Estimated by a model fitted to DFT

Task: estimate the ML-predicted HSE06 result for the first-neighbour pair formed by Be at an interstitial site and substitutional Al on the Zn site in wurtzite ZnO.
Answer: binding energy (positive if they attract) (between neutral defects) -0.94 eV

Task: estimate the surrogate HSE06 result for Y substituting for Si and Se on the O sublattice side by side in low quartz (SiO2).
Answer: binding energy of the complex formed via Se_O(+1) + Y_Si(+1) → Se_O–Y_Si(+2) 3.65 eV

Task: estimate the surrogate HSE06 result for the Ba-on-Ga substitution adjacent to one Y atom in place of a host Ga atom in wurtzite GaN.
Answer: binding energy for Ba_Ga(-1) + Y_Ga(0) → Ba_Ga–Y_Ga(-1) 0.04 eV

Task: estimate the ML-estimated HSE06 result for substitutional As on the C sublattice beside an Al atom occupying a C site in 4H-SiC.
Answer: reaction energy gain for Al_C(-1) + As_C(+1) → Al_C–As_C(0) 0.31 eV

Task: estimate the ML-predicted HSE06 result for a complex of the Fe_Ga substitutional defect and substitutional Ti on the Ga site at nearest-neighbour separation in β-Ga2O3.
Answer: binding energy when E_F lies at the host's own trapped hole's level -0.23 eV

Task: estimate the ML-HSE06 result for the Mg_Hf-Se_O complex in monoclinic HfO2.
Answer: binding energy (positive if they attract) (Fermi level at the host's own trapped hole's level) 2.25 eV

Q: What does estimated HSE06 give for a nearest-neighbor pair of an O vacancy and Ag in place of one Ga atom in InGaZnO4 [P2/m] (an ordered alloy)?
A: The binding energy (positive if they attract) (Ag_Ga(-1) + v_O(+2) → Ag_Ga–v_O(+1)) is 1.49 eV.

Q: What does ML-predicted HSE06 give for iron in place of one aluminum atom beside an arsenic atom occupying an oxygen site in α-Al2O3?
A: The binding energy (positive if they attract) (As_O(+4) + Fe_Al(+1) → As_O–Fe_Al(+5)) is 0.48 eV.

Q: What does surrogate HSE06 give for Mg at an In site paired with a P_In substitution in bixbyite In2O3 [Ia-3]?
A: The reaction energy gain for Mg_In(0) + P_In(+2) → Mg_In–P_In(+2) is 0.75 eV.

Task: estimate the ML-estimated HSE06 result for a complex of a Fe_Ga substitution and interstitial F in zinc-blende GaAs.
Answer: energy released by the reaction Fe_Ga(-1) + F_i(-1) → Fe_Ga–F_i(-2) -0.21 eV

Task: estimate the ML-predicted HSE06 result for barium replacing a lanthanum atom paired with molybdenum in place of one lanthanum atom in A-type La2O3.
Answer: complex binding energy for total charge +2 0.62 eV

Task: estimate the ML-estimated HSE06 result for a complex of Mo occupying one Ge site and Ca substituting for Ge at nearest-neighbour separation in α-quartz GeO2.
Answer: energy released by the reaction Ca_Ge(-2) + Mo_Ge(+1) → Ca_Ge–Mo_Ge(-1) 1.81 eV